Properties predicted by machine learning for known or invented materials:

ML-r2SCAN meta-GGA predicts that Re2FePd (P-6m2, hexagonal) has a predicted band gap E_g of 0.00 eV.
ML-HSE06 with spin–orbit coupling predicts that In0.1875Ga0.8125As0.4375P0.5625/Zn0.4375Mg0.5625S0.1875Se0.8125 on Zn0.25Cd0.75Se(001) (remark: this method failed a lab check) has a conduction band offset E_c(second layer) − E_c(first layer) of 0.50 eV.
ML-r2SCAN+rVV10 predicts that ScRhZn (Cmcm) has a bulk modulus K of 131 GPa.
ML-r2SCAN+rVV10 with HSE06 band edges predicts that a film of Xe(111) on MgAl2C2(0001) has a valence band offset E_v(film) − E_v(substrate) of -3.93 eV.
ML-r2SCAN meta-GGA predicts that a (103)-oriented surface of Sr2CaMg2Sb2F4 (I4/mmm, tetragonal) has a surface energy per unit area of 0.59 J m-2.
ML-r2SCAN+rVV10 gives Ag86In5Ge9 glass (at.%) (remark: a learned potential made the glass) a modulus of elasticity of 56 GPa.
ML-r2SCAN meta-GGA gives AlN(0001) with a Mo3Ga overlayer a γ_int of 2.66 J m-2.
ML-r2SCAN+rVV10 gives the V(100)/LaBi(100) interface (remark: this method failed a lab check) a work of separation per unit area of 2.06 J m-2.
ML-r2SCAN meta-GGA predicts that Si and Sc on each other's sites in ScSi3N5 (P21/m) (charge: 0) has a site-exchange energy for two neighboring atoms of 4.01 eV.
ML-HSE06 with spin–orbit coupling predicts that Ge/Si0.5Ge0.375Sn0.125 (substrate: Cd0.625Mg0.375S(110)) (remark: this method failed a lab check) has a conduction band offset E_c(second layer) − E_c(first layer) of 0.08 eV.
ML-r2SCAN meta-GGA gives amorphous Sb85Sr8Sc7 oxynitride with 14% N (remark: a learned potential made the glass) a predicted band gap (tail states included) of 2.32 eV.
ML-r2SCAN meta-GGA gives CaCoGe2O6 (C2/c) a predicted band gap E_g of 1.31 eV.
ML-DD-RSH-CAM gives the point defect Zn(V) in Cu3VS4 (P-43m, cubic) (remark: further charges may be stable) a (+1/0) thermodynamic transition level above the valence band edge of 0.52 eV.
ML-r2SCAN+rVV10 gives CaGeSe3 (Pmc21, orthorhombic) a bulk modulus K of 32.7 GPa.
ML-r2SCAN meta-GGA predicts that Sc5Cu8Rh2Au3 (Cmm2, orthorhombic) has a ħω_p of 3.35 eV.
ML-r2SCAN meta-GGA predicts that C22H18Br2N2O8 (C2/m) (at 300 K) has a lattice contribution to thermal conductivity in the isotopically pure limit of 1.59 W/m-K.
ML-r2SCAN+rVV10 predicts that Ca2MoSi (R3m, rhombohedral) has a shear modulus G of 15.6 GPa.
ML-HSE06 hybrid DFT predicts that Ca2MnN3 (Cmce, orthorhombic) has a predicted band gap E_g of 1.59 eV.
ML-r2SCAN+rVV10 with HSE06 band edges gives the point defect Cr(As) in Mg3Be3Sn6Hg2As20 (P1, triclinic) (under the most favorable growth conditions for the defect) (remark: further charges may be stable) a defect formation energy at mid-gap of 2.45 eV.
ML-r2SCAN+rVV10 predicts that a (201)-oriented surface of SrCeS3 (P42/mmc, tetragonal) has an IP of 5.42 eV.
ML-r2SCAN+rVV10 gives P63/mmc Hf(0001) on R-3m GaGeTe(0001) (remark: this method failed a lab check) a work of separation per unit area of 1.45 J m-2.
ML-r2SCAN with HSE06's shift predicts that Si0.69B0.31O1.53N0.21 glass (remark: a learned potential made the glass; this method failed a lab check) has a predicted band gap energy by the Tauc method of 6.24 eV.
ML-r2SCAN with HSE06 band edges gives SiGe(001) with a Mo3Os overlayer (remark: this method failed a lab check) an electron injection barrier of 0.69 eV.
ML-r2SCAN meta-GGA gives ZnSb4 (I4/mmm, tetragonal) a ħω_p of 8.10 eV.
ML-r2SCAN meta-GGA predicts that ZrAgInAl (Pmmm, orthorhombic) has a bulk modulus K of 106 GPa.
ML-HSE06 hybrid DFT gives a (110)-oriented surface of Rb2Mg2NiH6 (Pnma, orthorhombic) (from the bulk band edges) an IP of 3.16 eV.
ML-r2SCAN+rVV10 gives Fm-3m TaC(100) on P63/m Ca5P3O12F(10-11) (remark: this method failed a lab check) a work of separation per unit area of 0.84 J m-2.
ML-OFR2 predicts that Zr5C2 (C2/c, monoclinic) has a predicted band gap E_g of 0.00 eV.
ML-r2SCAN meta-GGA predicts that AlGaN2(000-1) with a EuSi2 overlayer has a γ_int of 0.76 J m-2.
ML-r2SCAN+rVV10 predicts that the Pt3Sn(111)–Zr-terminated 211 MAX-type Zr2SnC(0001) interface (remark: this method failed a lab check) has an interface separation energy of 4.82 J m-2.
ML-r2SCAN meta-GGA gives Lu3N on amorphous SiO2 (remark: a learned potential made the glass; this method failed a lab check) an effective workfunction Φ_eff of 3.30 eV.
ML-r2SCAN meta-GGA gives tungsten bronze NaBa2Nb5O15 (P4bm, tetragonal) a formation energy per atom of -3.02 eV atom⁻¹.